ML estimates.

When Ca₆Nb₃SiBi₃O₂₀ [P2₁/m] is calculated with ML-r2SCAN meta-GGA, the hole mass is 2.76 m_e.

We ran ML-r²SCAN+U on SrCaVZn₂NiF₁₂ [P-1] and found that its hole mass is 37 m_e.

When germanous chloride [Pnma] is calculated with ML-r²SCAN+rVV10, the hole mass is 1.85 m_e.

We ran ML-r2SCAN meta-GGA on PuBe₆Pb₂Se₃S₉ [P-1] and found that its hole mass is 1.36 m_e.

When MgBe2Te3 [Cc] is calculated with ML-r²SCAN+rVV10, the hole mass is 0.57 m_e.

We ran ML-r2SCAN meta-GGA on Na₆Br₅F [R3m] and found that its hole mass is 2.99 m_e.

We ran ML-r²SCAN+rVV10 on C7H4O3Pb [P42/m] and found that its hole mass is 2.81 m_e.

When C₅H₁₀Cl₄N₃O₂P₃ [P-1] is calculated with ML-r²SCAN+rVV10, the hole mass is 12.9 m_e.

We ran ML-r2SCAN meta-GGA on TlScCu2F8 [P21] and found that its hole mass is 17.3 m_e.

When Cs₂KGd₃Se₄S₂O₂₄ [P-1] is calculated with ML-r2SCAN meta-GGA, the hole mass is 24.0 m_e.

We ran ML-r2SCAN meta-GGA on Zn₃₁SnO₁₆Se₁₆ [C2] and found that its hole mass is 2.05 m_e.

When RbBe₂AlS₄ [Pmn2₁] is calculated with ML-r²SCAN, averaged at 300 K, over all directions, the mean hole mass is 1.29 mₑ.

When ThUI4ClO3 [C2/c] is calculated with ML-r²SCAN+rVV10, the hole mass is 1.47 m_e.

When BeZn₃Si₂Ge₂P₈ [Pmn2₁] is calculated with ML-r2SCAN meta-GGA, the hole mass is 0.45 m_e.

When AgLuSe₂ [P2₁2₁2₁] is calculated with ML-r2SCAN meta-GGA, the hole mass is 0.60 m_e.

When K₃Rb₃Be₂F₁₀ [P-1] is calculated with ML-r2SCAN meta-GGA, the hole mass is 26.6 m_e.

We ran ML-r²SCAN+rVV10 on C₂₆F₃₂B₂O₁₃ [C2] and found that its hole mass is 16.3 m_e.

We ran ML-r²SCAN+U on Ba4NiRe2O12 [P31] and found that its hole mass is 7.9 m_e.

When SrPb3S4 [Pm] is calculated with ML-r2SCAN meta-GGA, the hole mass is 0.36 m_e.

We ran ML-r²SCAN+rVV10 on Na₇TlCl₈ [Fm-3m] and found that its hole mass is 1.55 m_e.

When C₃H₄BN₂Cl₃ [P-1] is calculated with ML-r²SCAN+rVV10, the hole mass is 6.9 m_e.

We ran ML-r2SCAN meta-GGA on NaAgNb₂O₄ [P-3m1] and found that its hole mass is 0.75 m_e.

We ran ML-r²SCAN+U on Mg17Al3VCo4O28 [P1] and found that its hole mass is 16.6 m_e.

We ran ML-r²SCAN+U on FeYO2F2 [C2/c] and found that its hole mass is 3.5 m_e.